Task: estimate the ML-r²SCAN+rVV10 result for cubic NiSi2 (111) covered by tetragonal V5Si3 (100) (remark: this method failed a lab check).
Answer: work of separation 3.58 J/m²

Q: What does ML-r²SCAN+rVV10 give for Ba3Sn2O7 (100) (Cmcm) covered by orthorhombic ZrGe2 (001), lattice match 2 (remark: this method failed a lab check)?
A: The work of separation is 0.83 J/m².

Task: estimate the ML-r²SCAN+rVV10 result for Pm-3m MgAu(111) on P63/mmc Lu(0001) (remark: this method failed a lab check).
Answer: work of separation 2.89 J/m²

Q: What does ML-r²SCAN+rVV10 give for trigonal CaMg2As2 (10-11) covered by hexagonal NbN (10-10) (remark: this method failed a lab check)?
A: The work of separation is 0.82 J/m².

Q: What does ML-r²SCAN+rVV10 give for Pnma BaCu2Se2(101) on P63/mmc YSF(0001) (remark: this method failed a lab check)?
A: The work of separation is 0.81 J/m².

Task: estimate the ML-r²SCAN+rVV10 result for Pm-3m YAg(110) on P-42m AgIn5Se8(001) (remark: this method failed a lab check).
Answer: work of separation 2.12 J/m²

Task: estimate the ML-r²SCAN+rVV10 result for cubic ScAuSn (100) covered by trigonal Ta2C (10-10) (remark: this method failed a lab check).
Answer: work of separation 3.26 J/m²

Task: estimate the ML-r²SCAN+rVV10 result for monoclinic NbAs2 (001) covered by cubic ThGe (100) (remark: this method failed a lab check).
Answer: work of separation 2.50 J/m²

Task: estimate the ML-r²SCAN+rVV10 result for cubic LaRh2 (110) covered by hexagonal Ru (0001) (remark: this method failed a lab check).
Answer: work of separation 3.96 J/m²

Q: What does ML-r²SCAN+rVV10 give for orthorhombic Bi2MoO6 (100) covered by cubic Na2O (111) (remark: this method failed a lab check)?
A: The work of separation is 0.82 J/m².

Q: What does ML-r²SCAN+rVV10 give for orthorhombic AlGaN2 (110) [wurtzite (10-10)] covered by cubic MgSe (100), lattice match 2 (remark: this method failed a lab check)?
A: The work of separation is 1.02 J/m².

Task: estimate the ML-r²SCAN+rVV10 result for hexagonal BeO (10-10) covered by hexagonal GdInO3 (10-10) (remark: this method failed a lab check).
Answer: work of separation 1.34 J/m²

Q: What does ML-r²SCAN+rVV10 give for monoclinic InNbO4 (010) covered by cubic BP (110) (remark: this method failed a lab check)?
A: The work of separation is 1.50 J/m².

Q: What does ML-r²SCAN+rVV10 give for Pm-3n Nb3Ge(111) on P-4m2 InGaAs2(100) [zincblende (110)] (remark: this method failed a lab check)?
A: The work of separation is 2.62 J/m².

Task: estimate the ML-r²SCAN+rVV10 result for cubic Al (100) covered by cubic AgCl (100) (remark: this method failed a lab check).
Answer: work of separation 1.04 J/m²

Q: What does ML-r²SCAN+rVV10 give for Pm-3m CoAl(110) on Fm-3m KF(100), fit 2 (remark: this method failed a lab check)?
A: The work of separation is 0.33 J/m².

Q: What does ML-r²SCAN+rVV10 give for I-42d CdSiAs2(110) on P-6m2 InSe(0001) (remark: this method failed a lab check)?
A: The work of separation is 0.21 J/m².

Q: What does ML-r²SCAN+rVV10 give for Fd-3m Si(100) on R-3m B(01-12) (remark: this method failed a lab check)?
A: The work of separation is 3.19 J/m².

Q: What does ML-r²SCAN+rVV10 give for rhombohedral PrAlO3 (01-12) covered by rhombohedral NaNO3 (10-14) (remark: this method failed a lab check)?
A: The work of separation is 1.02 J/m².

Task: estimate the ML-r²SCAN+rVV10 result for hexagonal AlN (10-10) covered by cubic KHgF3 (110) (remark: this method failed a lab check).
Answer: work of separation 2.61 J/m²

Q: What does ML-r²SCAN+rVV10 give for orthorhombic GeS (100) covered by tetragonal BaTiO3 (100) (remark: this method failed a lab check)?
A: The work of separation is 0.68 J/m².

Q: What does ML-r²SCAN+rVV10 give for cubic Pd3Sn (111) covered by cubic ZnTe (110) (remark: this method failed a lab check)?
A: The work of separation is 1.43 J/m².

Task: estimate the ML-r²SCAN+rVV10 result for tetragonal InPS4 (100) covered by cubic NdS (100) (remark: this method failed a lab check).
Answer: work of separation 1.12 J/m²

Q: What does ML-r²SCAN+rVV10 give for cubic BP (110) covered by hexagonal Ti (10-10) (remark: this method failed a lab check)?
A: The work of separation is 4.04 J/m².

Q: What does ML-r²SCAN+rVV10 give for I4/mmm TaNi2(110) on F-43m InAs(111)A (remark: this method failed a lab check)?
A: The work of separation is 2.36 J/m².

Task: estimate the ML-r²SCAN+rVV10 result for Fm-3m NaCl(110) on I4mm BaSrTi2O6(100) [perovskite (110)] (remark: this method failed a lab check).
Answer: work of separation 0.92 J/m²

Task: estimate the ML-r²SCAN+rVV10 result for monoclinic Pt5Se4 (001) covered by orthorhombic Al4CO4 (010) (remark: this method failed a lab check).
Answer: work of separation 0.78 J/m²

Task: estimate the ML-r²SCAN+rVV10 result for cubic Si (100) covered by trigonal Ta2N (10-10), lattice match 2 (remark: this method failed a lab check).
Answer: work of separation 3.27 J/m²

Task: estimate the ML-r²SCAN+rVV10 result for tetragonal Ba2Nb5O9 (001) covered by tetragonal RuO2 (100) (remark: this method failed a lab check).
Answer: work of separation 2.05 J/m²

Task: estimate the ML-r²SCAN+rVV10 result for hexagonal NiSb (10-10) covered by rhombohedral Zr3O (0001) (remark: this method failed a lab check).
Answer: work of separation 3.01 J/m²

Task: estimate the ML-r²SCAN+rVV10 result for cubic Rb2PbCl6 (110) covered by orthorhombic PdSi (101) (remark: this method failed a lab check).
Answer: work of separation 1.13 J/m²

Task: estimate the ML-r²SCAN+rVV10 result for orthorhombic Ag2SeO4 (011) covered by cubic NiAl (111) (remark: this method failed a lab check).
Answer: work of separation 3.09 J/m²